Estimated by a model fitted to DFT

Task: estimate the ML-r2SCAN+rVV10 result for Ti₂AlN(0001) covered by LaRh₂(100).
Answer: work of separation W_sep 4.05 J/m^2

Task: estimate the ML-r2SCAN+rVV10 result for AlGaAs₂(100) [zincblende (110)] covered by Ir₃Si(110) (remark: this method failed a lab check: work of separation).
Answer: work of separation W_sep 3.7 J/m^2